A fitted model's guesses for materials that may not exist (not simulated directly)

When C2NbSc2 (C2/c, no. 15) is calculated with ML-r²SCAN, the Re εr at 633 nm wavelength is 3.1. We ran ML-r²SCAN on AgCaCuGe2 (I-4m2, no. 119) and found that its Re εr at 633 nm wavelength is 2.2. We ran ML-r²SCAN on La3Pt3Sc8 (C2/m, no. 12) and found that its Re εr at 633 nm wavelength is -3.9. We ran ML-r²SCAN on Sr2Pt3InGe4 (P-4m2) and found that its Re εr at 633 nm wavelength is -3.6.